# Estimates from a network trained on simulations for real and hypothetical materials

Hf5MnCu2SbP6 (P-62m, no. 189) | ML-DFT-PBEsol | ρ(300 K): 68 μΩ cm
MgZn4Al (F-43m, no. 216), (111) face | an ML model of the study of adsorption in HSE06+D4 (starting from r²SCAN's structures) | HSE06-D4 adsorption energy of CO: -0.54 eV
Na2Ga6CuN15 (P-1, no. 2), (001) face | ML-DFT-r2SCAN | r2SCAN-calculated hydrogen adsorption energy ΔE_H: -0.27 eV
F-43m CuCl (100) on top of Fm-3m MgS (100) | ML-r²SCAN+rVV10 with HSE06 band edges | valence-band offset (CuCl minus MgS): 0.84 eV
Ni4IrZn3 (Pmma), (211) surface | ML-DFT-PBEsol | work function: 4.90 eV
K3AlGa2O6 (Fd-3m, no. 227), Al antisite on the O site | ML-DD-RSH-CAM (remark: further charges may be stable) | (0/-1) thermodynamic transition level above the valence band edge: 5.36 eV
P6_3/mmc WS2 (0001) on top of Pca2_1 HfO2 (210) | ML-r²SCAN+rVV10 with HSE06 band edges | valence-band offset (WS2 minus HfO2): 1.93 eV
Cmcm BaCu4S3 (011) on top of Pmna PdP2O6 (010) | ML-r²SCAN+rVV10 with HSE06 band edges | valence-band offset (BaCu4S3 minus PdP2O6): 1.90 eV